This document contains no calculations or measurements, only machine-learned estimates of what each named method would give. Some random noise has been added.

For reference, the ML-predicted HSE06 defect-pair binding energy for a single S atom replacing O as a nearest neighbour of a single Br atom replacing O in HfZrO4 (remark: all defects neutral) is about -0.29 eV.
Within ML-predicted HSE06, the binding energy (neutral pair relative to its separate neutral parts, positive if bound) for fluorite CeO2 containing Se substituting for O and Fe at a site normally held by Ce as nearest neighbours comes to 3.36 eV.
Note on interstitial Nb immediately neighbouring a single Al atom replacing In in InGaZnO4 (remark: all defects neutral): defect-pair binding energy with ML-predicted HSE06 is about 1.8 eV.
For GaN with an extra Hf atom between lattice sites sitting right next to the Co_i defect, the binding energy (drop in energy from two distant neutral defects to one neutral pair) at the ML-predicted HSE06 level of theory is 1.64 eV.
